Predictions of a model fitted to DFT for real and hypothetical materials (not calculations).

Calculations on TlRb7Ge7SiSe12 in #146 with ML-HSE06 yield a predicted band gap in the presence of spin-orbit coupling of 2.3 eV.

With ML-r²SCAN, we obtain for Tl2Sb2O9P2 in #15 an elastic tensor component C11 of 46 GPa.

With ML-r²SCAN, we obtain for Co6Zn2CRu in #123 an absorption cross section per unit volume of a small sphere in water from 700 to 1350 nm of 4.1 μm²/μm³.

Calculations on Zr3NbCo4Si7 in P-62m with ML-r²SCAN yield a magnitude of the spin polarisation P at the Fermi energy of 1 %.

Calculations on FePdPtGa in P4mm with ML-r²SCAN yield a transport spin polarization of 48 %.

With ML-r²SCAN, we obtain for Ni4Mg7Tb2Ca8Sr2 in #191 (remark: 4f moments left out) a magnetic moment per atom of 0.00 μB/atom.

Calculations on V(In) in ordered Na0.5Li0.5InO2 in #121 (optimal growth conditions for forming the defect) with ML-r2SCAN with HSE06 band edges (remark: further charges may be stable) yield a formation energy at the VBM for charge state +2 of 3.1 eV.

Calculations on Ta5ZnGa6Cu4 in P21/m with ML-r²SCAN yield a minimum Drude plasma frequency over polarization directions of 2.2 eV.

Calculations on Mn9Tc3Ni5Ge3C6 in Cmcm with ML-r²SCAN yield a cohesive energy per atom of 5.1 eV per atom.

Calculations on polar orthorhombic hafnia-structured HfO2(100) covered by Re(0001) with ML-r2SCAN+rVV10 (remark: this method failed a lab check) yield an adhesion energy Wad (capped at twice the metal's surface energy) of 1.8 J m-2.

With ML-r2SCAN+rVV10, we obtain for FeKSb in #31 a CB1–CB2 separation within the CBM spin channel of 0.0 eV.

With ML-r2SCAN and r2SCAN+rVV10, we obtain for Sr2LaAlSe5 in Cmc21 an index of refraction of 2.4.